{"compound": "tetragonal O6SrTa4", "space_group": "#123", "system": "neutral Sr vacancy, Sr-rich", "method": "ML-r2SCAN meta-GGA", "defect formation energy [eV]": 2.70}
{"compound": "RhSi(111) contact to cubic ZnS(111)A", "method": "ML-r2SCAN+rVV10 with HSE06 band edges", "remark": "this method failed a lab check", "electron barrier height [eV]": 1.65}
{"compound": "monoclinic Ca2Nb3O11Y", "space_group": "#14", "method": "ML-r2SCAN+U", "estimated VBM–CBM gap [eV]": 3.96}
{"compound": "orthorhombic As2HfO6Se3Zr2", "space_group": "#45", "method": "ML-r2SCAN+rVV10", "bulk elastic modulus [GPa]": 72}